Compound	Space group	Method	Bandwidth of hyperbolic dispersion [eV]
tetragonal CaRuCo$_6$	P4/mmm, #123	ML-r²SCAN	0.000